These calculated values have been blurred a little, so none is exact

| formula | system | method | trap level Et − Ev (+1/0) [eV] |
|---|---|---|---|
| w-aluminium nitride | Ti_Al-Be_Al | approximate hybrid DFT (HSE06) | 0.57 |